TbTaTe4 (C2/m)
functional: ML-r2SCAN meta-GGA
compression modulus: 21.2 GPa